Wherever a method is named below, the value is a machine-learned estimate of what it would give, not a calculation or measurement. Some random noise has been added.

ML-estimated DFT (r2SCAN) puts the best-site segregation energy (interface minus semiconductor interior) for nitrogen substituting for Ge where a-Zr$_{0.8}$Sc$_{0.2}$O$_{1.9}$ meets Ge (001) (remark: an idealized interface; a learned potential made the glass) at -0.95 eV.
With exchange and correlation described by ML-estimated DFT (r2SCAN), the segregation energy per dopant atom for substitutional arsenic sitting between the Pt$_3$Si film and the Ge (111) surface (remark: an idealized interface) is about -0.8 eV.
The value we adopt for the ML-estimated DFT (r2SCAN) energy of segregation (dopant at the optimal interface site minus dopant in the semiconductor) of the boron-on-Ge substitution at the junction of Ca$_5$Si$_3$ and Ge (111) (remark: an idealized interface) is 0.2 eV.
If ML-estimated DFT (r2SCAN) is used for substitutional magnesium at the interface of a-TiZrO$_4$ on Ge (001) (remark: an idealized interface; a learned potential made the glass), the resulting segregation energy per dopant atom is -2.8 eV.
As for the iron interstitial where HfSi$_2$ meets Ge (110) (remark: an idealized interface), the best-site segregation energy (interface minus semiconductor interior) with ML-estimated DFT (r2SCAN) comes out at -4.0 eV.
ML-estimated DFT (r2SCAN) predicts the interface segregation energy (referenced to the dopant inside the semiconductor, negative if the best interface site attracts it) for phosphorus on a host lattice site located at the Si (110)/Ta$_5$B$_6$ boundary (remark: an idealized interface) to be about -1.72 eV.
